At the ML-r2SCAN+rVV10 with HSE06 band edges level, cubic SrHfO3(110) contacted by ZrGe(010) (remark: this method failed a lab check) shows a Schottky barrier height for electrons of 1.15 eV. At the ML-r2SCAN+rVV10 with HSE06 band edges level, ZnPtF6(01-12) contacted by Mo3Si(100) (remark: this method failed a lab check) shows a Schottky barrier height for electrons of 1.07 eV. At the ML-r2SCAN+rVV10 with HSE06 band edges level, cubic GaN(110) contacted by Ti2GaC(0001) (remark: this method failed a lab check) shows a Schottky barrier height for electrons of 0.61 eV. According to ML-r2SCAN+rVV10 with HSE06 band edges, AlAs(100) contacted by PtSe2(0001) (remark: this method failed a lab check) has a Schottky barrier height for electrons of 1.45 eV.